ML estimates for materials that may not exist (not calculations):

Compound; Space group; Case; Functional; Remark; Result
SiGe(110) (F-43m) deposited on MgS(100) (Fm-3m); -; -; ML-r2SCAN+rVV10 with HSE06 band edges; -; valence band offset ΔEv (positive if lower in MgS) 2.25 eV
Bi2Te3; R3m; -; ML-r2SCAN and r2SCAN+rVV10; -; εs 61.6
interface of β-Al1.25In0.5Ga0.25O3 with β-AlInxGa1−xO3 (x = 0.5), coherently strained to (001)-oriented β-Ga2O3; -; -; an ML model of a dielectric-dependent hybrid + SOC; this method failed a lab check; valence band offset ΔEv (positive if lower in β-AlIn0.5Ga0.5O3) -0.16 eV
triclinic Al1 Ge2 K3 Na2 S8; P1, no. 1; point defect v_{Na}, defect formation energy minimized over growth conditions; ML-r2SCAN with HSE06 band edges; further charges may be stable; defect formation energy with EF halfway between the VBM and CBM 0.18 eV
Pd(110)–BiOCl monolayer interface; -; -; ML-r2SCAN+rVV10; -; rigid work of separation 0.83 J/m²
amorphous Sr63N21Ta16 at 2.477 g/cm³; -; -; ML-r2SCAN+rVV10; a learned potential made the glass; elastic modulus 36.7 GPa
orthorhombic Al4 Li9; Cmce, no. 64; -; ML-r2SCAN; -; K0 30.6 GPa
monoclinic As1 K1 S2; P21/c, no. 14; -; ML-r2SCAN; -; εs 8.0
SrSnGe; P-3m1; (0001) surface; ML-r2SCAN; -; surface energy σ 0.74 J/m²
Ca(001) in contact with ilmenite-structured ZnTiO3(0001); -; -; ML-r2SCAN+rVV10; this method failed a lab check; reversible work per unit area to separate the interface into two free surfaces 2.45 J/m²
amorphous (In2O3)0.9(Lu2O3)0.1; -; -; ML-r2SCAN+rVV10; a learned potential made the glass; elastic modulus 110 GPa
I4/mmm Sr3Ti2O7(001) on P-421m BaS3(100), fit 2; -; -; ML-r2SCAN+rVV10 with HSE06 band edges; -; valence band offset ΔEv (positive if lower in BaS3) 0.43 eV
cubic Al1 Tb3; Pm-3m, no. 221; -; ML-PBEsol; 4f levels left out; estimated bandgap energy 0.00 eV
amorphous SiO2–HfO2 dielectric stack incorporating a layer of La–Ti–O with cation fractions of 75% La and 25% Ti; -; -; ML-r2SCAN; "a learned potential made the glass; this method failed a lab check; the HfO2 is largely crystalline"; gate threshold voltage shift -0.496 V
Th2Ta8O15; C2/c; -; ML-r2SCAN; -; E_form -2.94 eV/atom
orthorhombic Co1 Ge2 La3; Cmmm, no. 65; -; ML-r2SCAN; -; estimated bandgap energy 0.00 eV
Ti4SnS8; R-3m; (10-11) surface; ML-r2SCAN; -; work function 4.75 eV
amorphous Ba0.53Ti0.47O0.735N0.49; -; -; ML-r2SCAN+rVV10; a learned potential made the glass; density (d) 4.80 g/cm3
C12Br13Se3; P-1; -; ML-r2SCAN+rVV10; -; E_form 0.13 eV/atom
cubic Al1 In3 O6; Ia-3, no. 206; point defect O_{i}; ML-HSE06; further charges may be stable; (+/0) CTL above the VBM 0.76 eV
cubic Al24 Br1 O48 Se3 Sr16; F-43m, no. 216; -; ML-r2SCAN; -; E_form -3.21 eV/atom
triclinic Ba3 Ca2 Os2 Ru3 Se15; P-1, no. 2; -; ML-r2SCAN+rVV10; -; K0 59 GPa
IrTe2–MoSe2 monolayer interface; -; -; ML-r2SCAN+rVV10; -; rigid work of separation 0.32 J/m²
NaTm7Np2PdS13; P3m1; -; ML-r2SCAN; without LO-TO splitting; ω_max(Γ) 327 cm-1
V2Ga5 on top of Ga2AsSb(001); -; -; ML-r2SCAN; -; areal energy density of the interface 1.04 J/m²
interface of BaxPb1−xSnO3 (x = 0.5) with NaSbO3, coherently strained to (001)-oriented La0.5Y0.5ScO3; -; -; an ML model of a dielectric-dependent hybrid + SOC; this method failed a lab check; conduction band offset ΔEc (positive if lower in Ba0.5Pb0.5SnO3) -1.03 eV
cubic Ag1 La4 U1; F-43m, no. 216; (1 1 0)-oriented surface; ML-r2SCAN; -; surface energy σ 0.86 J/m²
orthorhombic Be3 Co1 Mg4 O8; Cmm2, no. 35; -; ML-r2SCAN; -; electron effective mass m* 15.9 m_0
cubic Al3 Co3 Fe1 Ir3 Y3; P-43n, no. 218; -; ML-PBEsol; -; G-modulus 61 GPa
La3In2Co3SiB; P422; -; ML-r2SCAN; -; G-modulus 36.7 GPa
tetragonal Cu1 Pt2 Ti1; I4/mmm, no. 139; (1 1 2)-oriented surface; an ML model of the study of adsorption in HSE06+D4 (starting from r2SCAN's structures); -; H adsorption energy (HSE06+D4) -0.62 eV
VB2 on top of GaSb(001); -; -; ML-r2SCAN; -; areal energy density of the interface 1.76 J/m²